Estimated by a model fitted to DFT

{"compound": "Cmc21 MoP2(010) on Pn-3m Cu2O(111)", "method": "ML-predicted r2SCAN+rVV10", "remark": "this method failed a lab check: work of separation", "separation work [J m⁻²]": 1.67}
{"compound": "C2/m Pt3Si(110) on Pm-3m LaMg(110)", "method": "ML-predicted r2SCAN+rVV10", "separation work [J m⁻²]": 3.79}
{"compound": "hexagonal ScB2(11-20) covered by antifluorite Ir2P(100)", "method": "ML-predicted r2SCAN+rVV10", "separation work [J m⁻²]": 5.7}
{"compound": "Fm-3m Co2MnSn(110) on P-4m2 HgCdTe2(100) [zincblende (110)]", "method": "ML-predicted r2SCAN+rVV10", "remark": "this method failed a lab check: work of separation", "separation work [J m⁻²]": 1.25}